Machine-learning estimates, not calculations

formula  functional  remark  work of separation [J m⁻²]
Cd(101̄1) with an Ag₃Sn(001) overlayer  estimated r²SCAN+rVV10  -  1.43
Cu(111) with a Ta(100) overlayer  estimated r²SCAN+rVV10  -  3.62
Cd(0001) on LiF(001) (rock salt structure)  estimated r²SCAN+rVV10  this method failed a lab check: a work of adhesion's change between two substrates  0.28
TiRu(110) with a LaMg₃(110) overlayer  estimated r²SCAN+rVV10  -  2.98
Fm-3m YB12(110) on Im-3m Ta(110)  estimated r²SCAN+rVV10  -  5.47
Li₂AgSb(100) with a PbS(100) overlayer  estimated r²SCAN+rVV10  -  0.73
Pd(001) on MgWO₄(010) (wolframite structure)  estimated r²SCAN+rVV10  this method failed a lab check: a work of adhesion's change between two substrates  0.83
PrPt₂(110) with a TiGa₃(112) overlayer  estimated r²SCAN+rVV10  -  3.02
Sr₂Sn(001) with a TmOI(001) overlayer  estimated r²SCAN+rVV10  -  0.58
GaSb(110) with a Mo₂C(101) overlayer  estimated r²SCAN+rVV10  this method failed a lab check: work of separation  2.27
Fm-3m ZrN(100) on C2/m Sr2Ru3O10(100)  estimated r²SCAN+rVV10  -  3.06
TlBiS₂(101̄4) with an Ag(110) overlayer  estimated r²SCAN+rVV10  this method failed a lab check: work of separation  1.12
Hf(101̄0) with a Ta₅B₆(010) overlayer  estimated r²SCAN+rVV10  -  5.37
Mg₃NF₃(100) with a Nb(100) overlayer  estimated r²SCAN+rVV10  this method failed a lab check: work of separation  1.31
P-3m1 PtTe2(0001) on P6/mmm TaB2(0001)  estimated r²SCAN+rVV10  -  2.05
CaCN₂(011̄2) with a rock-salt NbN(100) overlayer  estimated r²SCAN+rVV10  this method failed a lab check: work of separation  0.97
cubic ZnS(100) with a Fe₄N(100) overlayer  estimated r²SCAN+rVV10  this method failed a lab check: work of separation  2.68
InSe(0001) [P6₃/mmc] with a MgAu(111) overlayer  estimated r²SCAN+rVV10  this method failed a lab check: work of separation  0.54
Pnma CaTiO3(001) on F-43m AlP(110)  estimated r²SCAN+rVV10  -  1.74
Be(0001) with a NbAu₂(101̄1) overlayer  estimated r²SCAN+rVV10  -  3.3
Cd(0001) on B₂O₃(011̄1) (trigonal boria structure)  estimated r²SCAN+rVV10  this method failed a lab check: a work of adhesion's change between two substrates  0.25
Ga(010) on MgWO4(010) (wolframite structure)  estimated r²SCAN+rVV10  this method failed a lab check: a work of adhesion's change between two substrates  0.3
I-42d SiO2(100) on Ia-3 Lu2O3(110)  estimated r²SCAN+rVV10  -  2.36
BaCu₂O₂(001) with a cubic GeTe(100) overlayer  estimated r²SCAN+rVV10  -  0.93
Au₂O₃(010) with a Ni₂Ge(100) overlayer  estimated r²SCAN+rVV10  this method failed a lab check: work of separation  2.61
hexagonal Co(101̄0) with a TaNi₃(001) overlayer  estimated r²SCAN+rVV10  -  5.06
cubic C(110) with a Si₂N₂O(110) overlayer  estimated r²SCAN+rVV10  -  2.15
PtGe(101) with a CuAl₂(110) overlayer  estimated r²SCAN+rVV10  -  2.64
Cmcm TaB(111) on Fm-3m LaS(100)  estimated r²SCAN+rVV10  -  1.77
SnTe(100) with a Cs(100) overlayer  estimated r²SCAN+rVV10  this method failed a lab check: work of separation  0.64
ZrSi₂(001) with a Ru(101̄0) overlayer  estimated r²SCAN+rVV10  -  4.49
Pd(111) on Li-terminated LiAlO₂(101) (γ-LiAlO2 structure)  estimated r²SCAN+rVV10  this method failed a lab check: a work of adhesion's change between two substrates  0.77